ML estimates for real and hypothetical materials (not first-principles results)

| formula | space group | functional | vibrational free energy F$_{vib}$ at T = 50 K [meV atom⁻¹] |
|---|---|---|---|
| Pd$_3$SnCa$_4$N$_8$ | #2 | ML-r2SCAN | 62.9 |
| Be$_4$Ni$_5$Te | #129 | ML-r2SCAN | 55.6 |
| MgSb$_2$S$_4$ | #12 | ML-r²SCAN+rVV10 | 35.2 |
| AgMgCr4Se8 | F-43m | ML-r2SCAN | 30.9 |